Surrogate-model predictions for known or invented materials (not first-principles results).

We ran ML-HSE06+SOC on the MgSe0.625S0.375–AlSb0.4375As0.5625 heterointerface, coherently strained to (001)-oriented GaAs (remark: this method failed a lab check) and found that its valence band offset ΔE_v (positive if lower in the second layer) is -2.29 eV.
When the In0.3125Al0.6875As0.25P0.75–In0.25Al0.125Ga0.625P heterointerface, coherently strained to (110)-oriented ZnSe is calculated with ML-HSE06+SOC (remark: this method failed a lab check), the valence band offset ΔE_v (positive if lower in the second layer) is -0.18 eV.
We ran ML-HSE06+SOC on the GaP0.125As0.875–Al0.4375Ga0.5625As0.625P0.375 heterointerface, coherently strained to (001)-oriented AlAs0.0625P0.9375 (remark: this method failed a lab check) and found that its valence band offset ΔE_v (positive if lower in the second layer) is 0.43 eV.
We ran ML-HSE06+SOC on the Ga0.5In0.5Sb–Ga0.0625In0.9375As heterointerface, coherently strained to (001)-oriented Zn0.625Cd0.375Se (remark: this method failed a lab check) and found that its valence band offset ΔE_v (positive if lower in the second layer) is 0.93 eV.
When In0.125Ga0.875As0.5P0.5/Ge on GaAs0.1875P0.8125(001) is calculated with ML-HSE06+SOC (remark: this method failed a lab check), the valence band offset ΔE_v (positive if lower in the second layer) is -0.84 eV.
When Zn0.5625Mg0.4375S0.5Se0.5/Al0.875Ga0.125As0.875P0.125 on GaP0.9375Sb0.0625(001) is calculated with ML-HSE06+SOC (remark: this method failed a lab check), the valence band offset ΔE_v (positive if lower in the second layer) is -1.19 eV.
When the MgS–Al0.875Ga0.125As0.875P0.0625Sb0.0625 heterointerface, coherently strained to (001)-oriented Si0.75Ge0.25 is calculated with ML-HSE06+SOC (remark: this method failed a lab check), the valence band offset ΔE_v (positive if lower in the second layer) is -2.37 eV.
When the In0.3125Ga0.6875As0.375Sb0.625–GaSb heterointerface, coherently strained to (001)-oriented GaAs0.375Sb0.625 is calculated with ML-HSE06+SOC (remark: this method failed a lab check), the valence band offset ΔE_v (positive if lower in the second layer) is -0.19 eV.
We ran ML-HSE06+SOC on the In0.4375Ga0.5625As0.3125P0.6875–AlSb0.75As0.25 heterointerface, coherently strained to (001)-oriented In0.25Ga0.75As (remark: this method failed a lab check) and found that its valence band offset ΔE_v (positive if lower in the second layer) is -0.65 eV.
We ran ML-HSE06+SOC on the GaSb0.25As0.75–InP heterointerface, coherently strained to (001)-oriented AlP (remark: this method failed a lab check) and found that its valence band offset ΔE_v (positive if lower in the second layer) is 0.72 eV.
We ran ML-HSE06+SOC on In0.8125Ga0.1875As0.375P0.625/In0.875Al0.125As on GaSb(001) (remark: this method failed a lab check) and found that its valence band offset ΔE_v (positive if lower in the second layer) is -0.02 eV.
We ran ML-HSE06+SOC on In0.0625Ga0.9375As/GaP0.6875Sb0.3125 on GaAs(001) (remark: this method failed a lab check) and found that its valence band offset ΔE_v (positive if lower in the second layer) is -0.14 eV.